Estimates, from a fitted model

# ML-estimated bulk modulus [GPa]; ML-estimated fusion temperature [K]; ML-estimated thermal conductivity [W/mK]; ML-estimated ΔH_f [eV/atom]
NbF₂ is 99 1300 4.64 -2.57
ZnGeF6 is 25.9 910 4.56 -2.74
Nb₂SbN is 164 1900 15.8 -0.73
Zr₀.₈₅Sc₀.₁₅O₁.₉₂₅₉ is 185 2400 2.52 -3.79
SrCo₂ is 74 1200 13.2 0.11
TlTbO3 (space group Pnma) is 151 1800 2.48 -2.34
Ni₀.₈₈Fe₀.₁₂Al₂O₄ is 213 2100 7.5 -2.87
Sn₂Ti₃ is 112 1800 3.43 -0.49
Re₃O is 352 2400 26.6 -0.35
Rb₀.₈K₀.₂ZnF₃ is 71 1100 3.00 -2.86
MgSc₂O₄ is 166 2600 11.5 -3.69
O₄Re is 15.8 420 3.54 -1.37
LuGeAu₂ is 122 1400 17.5 -0.63
Ge₃Sb₇ is 42.6 740 4.37 -0.02
RbCaMg₂F₇ is 65 1300 2.19 -3.82
TeHf is 107 2200 4.99 -0.80
Mg₀.₉₉Fe₀.₀₁PbO₃ is 145 1600 6.1 -1.81
Sc₆GeIn₄Ga is 79 1600 6.3 -0.66
Ti₀.₇₈V₀.₂₂Ir is 250 2200 17.8 -0.74
ScBr₂ is 21.1 1100 2.12 -1.83
Ti₂SLa is 90 1900 8.7 -1.11
Sr4MnSeO8 is 110 1700 1.71 -2.59
Sb₃N₅ is 59 950 11.4 0.45
Mo₂Se is 106 1700 8.6 -0.27